Estimated by a model fitted to DFT

Calculations on a film of Fe(110) on baddeleyite-type HfO2(001) with estimated r2SCAN+rVV10 (remark: this method failed a lab check: a work of adhesion's change between two substrates) yield a work of separation of 1.84 J/m².